{"formula": "PbF2 (110) [Fm-3m] on a Ta3N5 (001) [Cmcm] substrate", "xc": "ML-r2SCAN+rVV10 with HSE06 band edges", "valence band lineup (PbF2 measured from Ta3N5) [eV]": -2.22}
{"formula": "Yb6InGa4Sn3", "sg": "P63/mcm", "xc": "ML-r2SCAN", "unscreened plasma frequency [eV]": 2.27}
{"formula": "Rb6SbO5Cl", "sg": "P-1", "xc": "ML-r2SCAN+rVV10", "mh* [m_0]": 17.0}
{"formula": "La2Cu4GaGe3", "sg": "P-4m2", "xc": "ML-r2SCAN", "shear modulus μ [GPa]": 54}
{"formula": "Ba3Y3Rh2C8", "sg": "P3m1", "xc": "ML-r2SCAN, from the Fermi surface", "average unscreened plasma frequency [eV]": 2.14}
{"formula": "SnO(WO4)", "sg": "C2/c", "xc": "ML-r2SCAN", "compression modulus [GPa]": 87}
{"formula": "AlSe2", "sg": "Cmcm", "xc": "ML-HSE06", "estimated energy band gap [eV]": 0.00}
{"formula": "RaSr2Ge4Se", "sg": "I4/mcm", "xc": "ML-HSE06", "estimated energy band gap [eV]": 0.96}